Estimates for ideal, clean interfaces

compound & theory & remark & ideal work of separation [J/m2] \\
\hline
Pm-3m SrMg(100)/Pm-3m Mg3NF3(100) & ML-estimated r²SCAN+rVV10 & this method failed a lab check: work of separation & 1.15 \\
P-6m2 MoC(11-20)/P31c Si3N4(10-10) & ML-estimated r²SCAN+rVV10 & this method failed a lab check: work of separation & 2.59 \\
Pnma Ir2Si(001)/P63/mmc YCuO2(10-10) & ML-estimated r²SCAN+rVV10 & this method failed a lab check: work of separation & 1.53 \\
I-43m Ca4Al6O13(100)/I4/mmm Sr2TiO4(001) & ML-estimated r²SCAN+rVV10 & - & 1.37 \\